HgZn2Te3 (Cc)
functional: ML-r2SCAN+rVV10
remark: without LO-TO splitting
maximum zone-center phonon frequency (no LO-TO splitting): 185 cm-1

Sn2InCa (P4/mmm)
functional: ML-r2SCAN meta-GGA
remark: without LO-TO splitting
maximum zone-center phonon frequency (no LO-TO splitting): 169 cm-1

Sr2CoSe3O9 (P-1)
functional: ML-r2SCAN+U
remark: without LO-TO splitting
maximum zone-center phonon frequency (no LO-TO splitting): 848 cm-1

TiGa2ZnO6 (C2/c)
functional: ML-r2SCAN meta-GGA
remark: without LO-TO splitting
maximum zone-center phonon frequency (no LO-TO splitting): 793 cm-1